Estimated by a model fitted to DFT

crystal, method, remark, work of separation per unit area [J m⁻²]
Nb5N6(0001) grown on NdMg2(111), estimated r2SCAN+rVV10, -, 2.8
P-62m TaN(10-10) on I4/mcm CoSn2(110), estimated r2SCAN+rVV10, -, 2.49
PrHg(100) grown on ε-GaSe(0001), estimated r2SCAN+rVV10, this method failed a lab check: work of separation, 1.52
thorium(100) grown on zirconium digermanide (010), estimated r2SCAN+rVV10, -, 2.96
P-3m1 MgI2(0001) on R-3m Bi2Te2S(0001), estimated r2SCAN+rVV10, -, 0.23
potassium hexafluorosilicate (110) grown on lanthanum zirconate (110), estimated r2SCAN+rVV10, -, 0.45
tantalum tetratelluride (110) grown on Th3Sb4(110), estimated r2SCAN+rVV10, this method failed a lab check: work of separation, 0.88
silver subfluoride (01-11) grown on tetragonal zirconia(101), estimated r2SCAN+rVV10, this method failed a lab check: work of separation, 1.43
P-6m2 ZrTe(10-10) on Pm-3m CsCl(110), estimated r2SCAN+rVV10, this method failed a lab check: work of separation, 0.25
YNi2(110) grown on TiGa3(101), estimated r2SCAN+rVV10, -, 3.64
Pmmn Ag3Sn(100) on P63/mmc LiO(0001), estimated r2SCAN+rVV10, this method failed a lab check: work of separation, 0.79
silver(110) grown on Ti3InN(100), estimated r2SCAN+rVV10, -, 2.23
trinickel silicide (111) grown on PrCd(111), estimated r2SCAN+rVV10, -, 2.74
Sc3InN(110) grown on BaAg2(011), estimated r2SCAN+rVV10, -, 1.62
YPt2(110) grown on calcium telluride (100), estimated r2SCAN+rVV10, this method failed a lab check: work of separation, 1.35
CaZnF4(001) grown on cubic hafnium oxide (110), estimated r2SCAN+rVV10, -, 1.6